crystal & symmetry & system & functional & remark & result \\
\hline
In0.75Ga0.25As0.875Sb0.125/Zn0.1875Cd0.6875Mg0.125S0.8125Se0.1875 on AlSb(001) & - & - & ML-HSE06+SOC & this method failed a lab check & ΔE$_{v}$ (In$_{0.75}$Ga$_{0.25}$As$_{0.875}$Sb$_{0.125}$ relative to Zn$_{0.1875}$Cd$_{0.6875}$Mg$_{0.125}$S$_{0.8125}$Se$_{0.1875}$) 1.22 eV \\
Ta$_{0.74}$La$_{0.26}$O$_{2.24}$ glass & - & - & ML-r2SCAN with HSE06's shift & a learned potential made the glass; this method failed a lab check & estimated Tauc gap energy E$_{T}$ 4.84 eV \\
Ca$_{2}$LaO$_{6}$Ru & P2$_{1}$2$_{1}$2$_{1}$ & - & ML-HSE & - & estimated electronic band gap 2.86 eV \\
GaSb/Mg$_{0.75}$Cd$_{0.25}$S heterojunction, strained to InP (110) & - & - & ML-HSE06+SOC & this method failed a lab check & ΔE$_{v}$ (GaSb relative to Cd$_{0.25}$Mg$_{0.75}$S) 2.54 eV \\
CsSbWO6 & Ima2 & - & ML-r²SCAN & - & compression modulus 116 GPa \\
CaSr$_{3}$SnSeO$_{4}$ & P1, #1 & - & ML-r2SCAN+rVV10 & - & estimated electronic band gap 2.06 eV \\
Ge3TeS2 & P3m1 & - & ML-r2SCANh & - & formation energy from the elements -0.12 eV atom⁻¹ \\
HfTiSi4 & Amm2 & - & ML-r²SCAN & - & compression modulus 136 GPa \\
Rh$_{3}$Te & Fm-3m, #225 & Rh and Te on each other's sites, charge: 0 & ML-r²SCAN & - & swap energy ΔE$_{swap}$ for two nearby atoms 2.20 eV \\
Sr$_{6}$Y$_{2}$Ga$_{4}$O$_{15}$ & C2, #5 & Ti$_\text{Ga}$, Δμ at the growth limit of lowest defect ΔH$_{f}$ & ML-r2SCAN with HSE06 band edges & further charges may be stable & ΔH$_{f}$ (E$_{F}$ = E$_{VBM}$ + E$_{g}$/2) -0.48 eV \\
CsPrSiSe$_{4}$ & P2/m, #10 & - & ML-r2SCAN+rVV10 & without LO-TO splitting & highest-frequency Γ mode without LO–TO splitting 457 cm^-1 \\
F-43m BP(111)B on Fm-3m GeTe(110), fit 2 & - & - & ML-r2SCAN+rVV10 with HSE06 band edges & - & ΔE$_{v}$ (BP relative to GeTe) -0.83 eV \\
Sc$_{2}$Hf$_{2}$O$_{7}$ deposited on Si & - & - & ML-r2SCAN with hybrid band edges & a learned potential made the glass; this method failed a lab check & conduction band offset (CBO, barrier for electrons) 1.51 eV \\
HfO$_{2}$ covered by Sc$_{3}$Sb & - & - & ML-r²SCAN & a learned potential made the glass & unrelaxed work of adhesion 3.34 J m⁻² \\
TmTa$_{5}$Cr$_{2}$SiB$_{12}$ & Cm, #8 & - & ML-GGA-PBEsol & - & ρ(300 K) 29.5 micro-ohm cm \\
SiO$_{2}$(100) [P4$_{1}$2$_{1}$2] with an orthorhombic SrCaSn(001) overlayer & - & - & ML-r2SCAN+rVV10 & this method failed a lab check & interfacial work of separation 2.85 J m⁻² \\